| formula | space group | case | functional | remark | result |
|---|---|---|---|---|---|
| SrB2O4 | P63 | - | ML-DFT-r2SCAN | - | hole mass 6.3 m_e |
| monoclinic TiTaPd3 (001) surface | C2, monoclinic | - | ML-DFT-PBEsol | - | work function 4.58 eV |
| monoclinic Y6Ge3AsS2 | C2/m, monoclinic | - | ML-DFT-r2SCAN | - | resistivity at 300 K 36.9 μΩ cm |
| InxAl1−xP (x = 0.25)/GaAs0.3125P0.4375Sb0.25 heterojunction grown on In0.5625Al0.4375P(001) | - | - | ML-HSE06 with spin–orbit coupling | this method failed a lab check | electron barrier from the first layer into the second 0.32 eV |
| tetragonal ordered GaSb0.5As0.5 | P-4m2, tetragonal | O incorporated on the As sublattice | ML-r2SCAN+rVV10 with HSE06 band edges | further charges may be stable | transition level above valence band (0/-1) 0.23 eV |
| orthorhombic ordered CsCd0.125Hg0.875AgSe2 | Cmme, orthorhombic | T = 300 K | ML-r2SCAN+rVV10 | - | isotopically pure lattice thermal conductivity 0.255 W/(m K) |
| monoclinic Ho2Pt8P | Pm, monoclinic | - | ML-DFT-r2SCAN | - | resistivity at 300 K 49 μΩ cm |
| Ba2Bi7Si | P4mm | (103) surface | ML-DFT-r2SCAN | - | surface energy 0.30 J/m2 |
| cubic Zr6Ru16Si7 | Fm-3m, cubic | - | ML-DFT-r2SCAN | - | bulk modulus 232 GPa |
| trigonal Sb10GeTe7 | P-3m1, trigonal | - | ML-r2SCAN+rVV10 | - | bulk modulus 35.4 GPa |
| hexagonal K4Ca2Pu2Fe4O17 | P-6, hexagonal | - | ML-r2SCAN+U and HSE06 | - | static dielectric constant 18.3 |
| Pr2MnGe2 | C2/m | - | ML-DFT-r2SCAN | 4f levels left out | predicted band gap 0.00 eV |
| rhombohedral Sc3Mg | R-3m, rhombohedral | - | ML-DFT-PBEsol | - | formation energy 0.04 eV/atom |
| ZrO2 covered by largely disordered TlPt, with 2 O/nm² at the interface | - | - | ML-DFT-r2SCAN | a learned potential made the glass; this method failed a lab check | effective work function 4.90 eV |
| rhombohedral LaBi3Se6 (01-12) surface | R3m, rhombohedral | - | ML-DFT-r2SCAN | - | surface energy 0.38 J/m2 |
| Na2ZnCl4 | Pna21 | (110) surface, from the bulk band edges | ML-DFT-HSE06 | - | ionization potential 8.33 eV |